(NO)(IOF4) in Pnma by ML-r2SCAN+rVV10 -> valence-band hole effective mass 6.1 m0